Read every value below as a machine-learned estimate of what the stated method would give, not as a calculation or measurement. Some random noise has been added.

Using surrogate HSE06 hybrid DFT, we find that the complex binding energy (energy released on pairing) for neutral pair from neutral constituents for Ba_Ge-Naᵢ in Ge (germanium) is 1.9 eV.
If surrogate HSE06 hybrid DFT is used for the dopant-decorated vacancy MgTe2V in diamond cubic Si (Fd-3m), the resulting cluster binding energy (isolated neutral vacancy and dopants minus the neutral cluster) is 7.92 eV.
The short answer is that the surrogate HSE06 hybrid DFT binding energy of the added interstitial for the Se2V cluster in Si after capturing one B atom in an interstitial position (remark: all defects neutral) is 3.5 eV.
Note on C on Si's site next to Pd on Si's site in diamond cubic Si (Fd-3m): Eb (positive if bound) for neutral defects with surrogate HSE06 hybrid DFT is 0.7 eV.
The short answer is that the surrogate HSE06 hybrid DFT E_b (neutral defects, positive = bound) for Ta at the Si position neighboring a Ta interstitial in zinc-blende SiGe (an ordered alloy) is about 1.9 eV.
Within surrogate HSE06 hybrid DFT, the association energy (neutral pair from neutral constituents, positive = bound) for a Si vacancy defect adjacent to Cu incorporated on the Ge sublattice in zinc-blende Si0.5Ge0.5 (No. 216, chemically ordered alloy) comes to 1.15 eV.
System: the defect in diamond-cubic Ge (Fd3̄m) made by adding an extra Ag atom between lattice sites to the vacancy-dopant cluster C2V; functional: surrogate HSE06 hybrid DFT; trap binding energy (last interstitial only, all species neutral, positive if trapped): 4.48 eV.
The association energy (positive = bound) for neutral defects that surrogate HSE06 hybrid DFT assigns to the Mg_Ge-W_Si complex in zinc-blende SiGe (alloy in an ordered configuration) is 1.6 eV.
Property: trapping energy (energy released when the neutral cluster binds one more neutral interstitial); system: one N atom in an interstitial position attached to the BV complex in Si-I; surrogate HSE06 hybrid DFT value: 4.7 eV.
Turning to a substitutional hydrogen dopant neighboring a substitutional indium dopant in α-Ge, the surrogate HSE06 hybrid DFT binding energy (positive if they attract) (between neutral defects) amounts to 1.3 eV.
With exchange and correlation described by surrogate HSE06 hybrid DFT, the E$_{bind}$ for neutral defects (positive = bound) for a F–As defect pair (F$_{i}$–As$_{Si}$) in zinc-blende Si$_{0.5}$Ge$_{0.5}$ (chemically ordered alloy) is about 1.84 eV.
The surrogate HSE06 hybrid DFT data give the total neutral-cluster binding energy for a vacancy whose nearest neighbours include one Sb and one Se in diamond-cubic Ge as about 4.0 eV.
At the surrogate HSE06 hybrid DFT level, the Eb (isolated defects minus complex) for neutral pair from neutral constituents for the (N_Ge–B_Ge) defect complex in diamond-cubic Ge is 0.66 eV.
For a system consisting of one Mn atom in an interstitial position attached to a complex of one vacancy and two Sb on adjoining lattice sites in diamond cubic silicon (Fd$\bar{3}$m, #227), the surrogate HSE06 hybrid DFT neutral-interstitial binding energy is 2.7 eV.
Property: complex binding energy (> 0 is attractive) for neutral defects; system: the (S_i–H_Ge) defect complex in zinc-blende Si0.5Ge0.5 (chemically ordered alloy); surrogate HSE06 hybrid DFT value: 3.4 eV.
Note on the Ga_Si–Re_Ge pair in zinc-blende SiGe (F-43m, ordered alloy structure): binding energy of the complex (energy released on pairing) for neutral defects with surrogate HSE06 hybrid DFT is -0.2 eV.
